Estimates for ideal, clean interfaces

- film of Re (0001) on MgF₂ (110): ML-r²SCAN+rVV10 (remark: this method failed a lab check: a work of adhesion's change between two substrates) work of separation 0.67 J m⁻²
- PrScO₃ (001) [Pnma]/CaO (100) [Fm3̄m] interface: ML-r²SCAN+rVV10 work of separation 0.84 J m⁻²
- Mo₂N (101) [I4₁/amd]/CuAu₃ (111) [Pm3̄m] interface: ML-r²SCAN+rVV10 work of separation 4.06 J m⁻²
- CaAg (111) [Cmcm]/Mo₂C (111) [Pbcn] interface: ML-r²SCAN+rVV10 work of separation 2.44 J m⁻²
- Os (0001) [P6₃/mmc]/Co (111) [Fm3̄m] interface: ML-r²SCAN+rVV10 work of separation 5.09 J m⁻²
- Mg (0001) [P6₃/mmc]/Nb₂GaC (0001) [P6₃/mmc] interface: ML-r²SCAN+rVV10 work of separation 3.29 J m⁻²
- Pnma YCrO3(001) on P-4m2 Si3Ge(110) [diamond structure (100)]: ML-r²SCAN+rVV10 work of separation 1.65 J m⁻²
- MoTe₂ (001) [P2₁/m]/TiSi (001) [Pnma] interface: ML-r²SCAN+rVV10 work of separation 1.27 J m⁻²
- Pm-3n V3Si(111) on Fd-3m C(111): ML-r²SCAN+rVV10 (remark: this method failed a lab check: work of separation) work of separation 5.79 J m⁻²
- film of Al (001) on B-terminated Ta₂B (001): ML-r²SCAN+rVV10 (remark: this method has passed no lab check, and failed one on pairs that react) work of separation 3.43 J m⁻²
- YGe₃ (010) [Cmcm]/InP (110) [F4̄3m] interface: ML-r²SCAN+rVV10 (remark: this method failed a lab check: work of separation) work of separation 1.6 J m⁻²
- Nb₃S₄ (112̄0) [P6₃/m]/NbB₂ (112̄0) [P6/mmm] interface: ML-r²SCAN+rVV10 work of separation 1.85 J m⁻²
- Ba₄As₂O (001) [I4/mmm]/CsAuCl₃ (001) [I4/mmm] interface: ML-r²SCAN+rVV10 work of separation 0.64 J m⁻²
- SrF₂ (110) [Fm3̄m]/CuAlO₂ (112̄0) [R3̄m] interface: ML-r²SCAN+rVV10 work of separation 0.96 J m⁻²
- TiB₂ (101̄2) [P6/mmm]/LaMg (110) [Pm3̄m] interface: ML-r²SCAN+rVV10 work of separation 3.06 J m⁻²
- Mo₂N (100) [I4₁/amd]/Cs₂TeBr₆ (111) [Fm3̄m] interface: ML-r²SCAN+rVV10 (remark: this method failed a lab check: work of separation) work of separation 0.88 J m⁻²